Estimated by a model fitted to DFT

| compound | space group | system | theory | migration barrier [eV] |
|---|---|---|---|---|
| zinc(II) selenide | - | migration of the Sb interstitial, q=-1 | estimated DFT (r2SCAN) | 0.79 |
| bixbyite scandium(III) oxide | - | migration of the Co interstitial, q=+2 | ML-hybrid DFT (HSE06) | 1.33 |
| gallium(III) phosphide | - | migration of the As(Ga)–V(Ga) pair, q=-1 | ML-DFT (r2SCAN) | 2.48 |
| cadmium telluride | - | migration of the Ar interstitial, q=0 | ML-predicted DFT (r2SCAN) | 0.76 |
| MgO | Fm-3m | Cl migration by the vacancy mechanism, rock-salt, on O's site, paired with a vacancy of O, charge +1 | ML-estimated DFT (r2SCAN) | 4.73 |
| 4H-silicon carbide | - | migration of the La(Si)–V(Si) pair, q=+3 | ML-estimated DFT (r2SCAN) | 5.04 |
| rhombohedral lanthanum aluminum oxide | - | migration of the Br interstitial, q=+1 | estimated DFT (r2SCAN) | 1.55 |
| silicon | - | migration of the F(Si)–V(Si) pair, q=-1 | estimated DFT (r2SCAN) | 2.43 |
| gallium(III) arsenide | - | migration of the Sr(Ga)–V(Ga) pair, q=-4 | ML-predicted hybrid DFT (HSE06) | 2.4 |
| ordered zincblende In0.5Ga0.5As | - | migration of the Mo interstitial, q=+4 | ML-estimated DFT (r2SCAN) | 1.29 |
| zinc(II) oxide | - | migration of the Y(Zn)–V(Zn) pair, q=-1 | ML-estimated DFT (r2SCAN) | 1.25 |
| rutile germanium oxide | - | migration of the C interstitial, q=+2 | surrogate DFT (r2SCAN) | 1.47 |